Neural-network predictions for possibly hypothetical materials (not calculations)

We ran ML-DFT (r2SCAN) on an amorphous SiO2–HfO2 dielectric stack incorporating a layer of Pb–Ga–O with cation fractions of 75% Pb and 25% Ga (remark: a learned potential made the glass; this method failed a lab check; the HfO2 is largely crystalline) and found that its threshold shift is -0.769 V.
When non-crystalline Al0.76N0.24 (2.246 g/cc) is calculated with ML-r2SCAN+rVV10 (remark: a learned potential made the glass), the Young's modulus is 128 GPa.
We ran ML-DFT (r2SCAN) on orthorhombic Au2HfSi3TiZr2 (space group Amm2) and found that its energy of formation is -0.76 eV per atom.
When monolayer WSe2 on Hf(10-10) is calculated with ML-r2SCAN+rVV10, the unrelaxed work of separation is 1.67 J/m².